Output of a DFT surrogate for real and hypothetical materials (not calculations).

an ML model of the study of adsorption in HSE06+D4 (starting from r²SCAN's structures) run on Ni₂GeP (Pnma, orthorhombic), (100) surface finished: adsorption energy of Cl by HSE06+D4 = -0.88 eV
ML-r²SCAN run on Hf₃Cu–ZrO₂ interface, with 4.5 O/nm² at the interface (remark: a learned potential made the glass) finished: unrelaxed work of separation = 4.07 J/m²
ML-r²SCAN run on Cu alloyed with Tl (T = 900 K) finished: free energy of segregation to grain boundaries = -0.72 eV
ML-r²SCAN run on crystalline ZrAlN2 on amorphous ZrO2 with 7 O/nm² between them (remark: a learned potential made the glass; this method failed a lab check) finished: effective work function = 4.70 eV